ML-hybrid DFT (HSE06) gives hexagonal perovskite MgBa₃Sb₂O₉ a high-frequency dielectric constant of 3.56.
ML-DFT (r2SCAN) predicts that Fe₄Sc₆Y₂Sb₄Te₇S₂₁ (P1̄, triclinic) has a high-frequency dielectric constant of 9.7.
ML-DFT (r2SCAN) gives Li₃SiSb₄ (P4/mbm, tetragonal) a plasma energy of 5.45 eV.
ML-hybrid DFT (HSE06) predicts that magnesium incorporated on the yttrium sublattice in Al₅Y₃O₁₂ (Ia3̄d, cubic) (remark: further charges may be stable) has an E(1-/0) - E_VBM of 1.00 eV.
ML-r2SCAN+rVV10 gives the (210) surface of Y3InBi4 (Pm-3m) a workfunction of 4.04 eV.
ML-r2SCAN+rVV10 gives Cs₃Na₆TeAu₃S₆ (P4̄m2, tetragonal) an effective mass of electrons of 0.57 mₑ.
ML-hybrid DFT (HSE06) predicts that Cs2NaGaF6 (C2) has a high-frequency dielectric constant of 2.15.
ML-DFT (r2SCAN) predicts that Be₁₅ZnO₁₆ (P3m1, trigonal) (for T = 300 K) has a κ_lat without phonon-isotope scattering of 78 W/(m·K).
ML-r2SCAN+rVV10 gives the thallium(0001)/ML zirconium trisulfide contact an unrelaxed W_sep of 0.48 J/m^2.
ML-r2SCAN+rVV10 gives Ra₂HOBr (P3m1, trigonal) (for T = 300 K) a κ_lat without phonon-isotope scattering of 3.6 W/(m·K).
ML-DFT (r2SCAN) predicts that a Pt₃Mo gate electrode on a-ZrO₂ (remark: a learned potential made the glass) has a rigid work of separation of 2.08 J/m^2.
ML-DFT (r2SCAN) gives the (103̄) facet of AlCsCl₃ (P2₁/c, monoclinic) an ionization energy of 5.97 eV.
ML-r2SCAN+rVV10 predicts that Al₂GaIr₄RbGe (P4/nmm, tetragonal) has an estimated band gap of 0.00 eV.
ML-r2SCAN+rVV10 predicts that the palladium(001)/tantalum hemicarbide (011̄1) (anti-CdI2 type) interface (remark: this method failed a lab check) has an ideal work of separation of 4.57 J/m^2.
ML-DFT (r2SCAN) gives SnMgO₂F₂ (P1̄, triclinic) an effective hole mass of 4.7 mₑ.
ML-hybrid DFT (HSE06) predicts that a-Si–Al–Sc–Ti–O (16 at.% Si, 12.8 at.% Al, 5.8 at.% Sc, 1.8 at.% Ti and 63.6 at.% O) (remark: a learned potential made the glass) has an estimated E_g including tail states of 4.90 eV.
an ML model of the study of a defect (r2SCAN, against HSE06's band edges) predicts that hydrogen at an interstitial site in PdMgO₃ (Cmcm, orthorhombic) (remark: further charges may be stable) has a ΔE_f of the defect at midgap under optimal growth conditions for its formation of 0.68 eV.
ML-DFT (r2SCAN) gives BiPtO₄ (I4₁md, tetragonal) a plasma energy of 2.14 eV.
ML-DFT (r2SCAN) predicts that the (110) facet of InAuPd₃ (I4mm, tetragonal) has a workfunction of 4.77 eV.
ML-r2SCAN+rVV10 predicts that Ca4AsBr5 (I41/amd) has a heat of formation of -2.15 eV/atom.
ML-DFT (r2SCAN) gives a-Si–La–Sc–O–N (21.9 at.% Si, 13 at.% La, 3.5 at.% Sc, 48.1 at.% O and 13.6 at.% N) (remark: a learned potential made the glass) a ΔE_form of -2.85 eV/atom.
ML-DFT (r2SCAN) predicts that Ir₂NiCo₂ (P1̄, triclinic) has a plasma energy of 3.76 eV.
ML-r2SCAN+rVV10 with HSE06 band edges predicts that R-3m RbHoS2(10-11) on Fm-3m MgSe(100), fit 2 (remark: 4f levels left out) has a ΔE_v (RbHoS₂ relative to MgSe) of -0.64 eV.
ML-DFT (r2SCAN) predicts that the (110) surface of Ni2Cu (Pnma) has a workfunction of 4.64 eV.